To the reader: each result here is what a machine-learned model estimates the named functional would give, not a calculation or measurement. Some random noise has been added.

The ML-estimated r2SCAN meta-GGA result for the relaxed separation work of RuAl(110) deposited over a sheet density of 7.4e14 hydrogen atoms per cm² on YB₂(101̄1) (remark: not checked against measurements) is about 2.1 J/m2.
According to ML-estimated r2SCAN meta-GGA, the relaxed separation energy per unit area for Co(0001) in contact with Y₂O₃(110) across an interface containing sulfur at a coverage of 2/3 ML (remark: not checked against measurements) equals about 0.3 J/m2.
According to ML-estimated r2SCAN meta-GGA, the work of separation after relaxation for the K(110)/Ta₂C(011̄1) boundary decorated with 12.3 atoms of boron per square nanometre (remark: not checked against measurements) equals 1.6 J/m2.
In this work, the separation energy per unit area (after relaxation, impurity kept on the side that minimizes the energy) for Pd(111) on RuO₂(110) with chlorine at 8.9 atoms per nm² trapped beneath the film (remark: not checked against measurements) at the ML-estimated r2SCAN meta-GGA level is 0.7 J/m2.
This section concerns Co(0001) bonded to Sr-terminated SrHfO₃(101) with chromium at a coverage of 1/4 ML in between (remark: not checked against measurements), whose work of separation in ML-estimated r2SCAN meta-GGA is 1.9 J/m2.
